Estimates, from a fitted model

# ML-estimated lattice thermal conductivity [W/(m K)]; ML-estimated modulus of compression [gigapascals]
MgAgP is 1.78 76
DyFe2Si2 (I4/mmm) is 11.0 131
Na0.0003Cu0.0097Bi2S3 is 1.01 37.0
Cu2Sn0.62Si0.38S3 is 3.40 76
ZrCo0.83Ir0.17Sb is 10.0 139
GeBi3InTe7 is 0.454 36.5
Cd2Sb3As9 is 1.46 45.9
BeAl2Te is 8.3 58
FeAl3 (P4_2/mnm) is 4.65 105
Ge0.71Sn0.3Te is 1.29 33.7
Pt0.99Rh0.01As2 is 19.0 214
Ce3Co2Sn12As10 is 1.71 70
Al3Os is 5.5 145
Eu0.7Ca0.3Mg2Bi2 is 2.67 34.8
LuAuPb is 3.72 90
Sn0.85In0.15S is 0.77 35.4